Estimates, from a fitted model

For each compound: ML-estimated average atomic volume [Å³]; ML-estimated enthalpy of formation ΔH_f [eV/atom]; ML-estimated compression modulus [gigapascals]
SnGeCl6 | 28.3 -1.05 14
Bi4Cl2La4O14W | 16.18 -2.52 90
Ca5ClO9P3 | 14.61 -3.08 70
BaTiF5 | 14.53 -3.91 46
Br2HNO4Se2 | 18.25 -0.38 15
F15Li4Mg2OOs | 11.12 -2.79 43
Ba6Yb2MgSn3S16 | 26.0 -1.80 50
P2SiV5 | 12.95 -0.81 190
Ag2GeMn2S6 | 21.3 -0.59 53
O9Ru2ScSr3 | 12.58 -2.55 160
As2NaO7Yb | 13.40 -2.23 74
P3Rb6S14Sn | 28.5 -0.98 15
SrZnMo2O7 | 14.72 -2.29 48
CuP15 | 20.8 -0.06 30
V17O2 (R-3m) | 12.95 -0.46 190
Hf3In3SnH27C11 | 11.21 -0.15 17
Cs2Cu4Nb4O15 | 14.42 -2.17 71
EuMnO5Sm2 | 13.94 -3.30 130
BaH2C2OClF3 | 13.82 -1.85 24
Eu3Gd3O12Sc2 | 13.80 -3.71 150
CaSb0.3As0.7Au | 22.5 -0.85 63
AsClS | 24.9 -0.46 14
tetragonal Ba0.33Ca0.67MnO3 (P4mm, No. 99) | 11.35 -2.56 140
MnB3W3 | 10.49 -0.39 340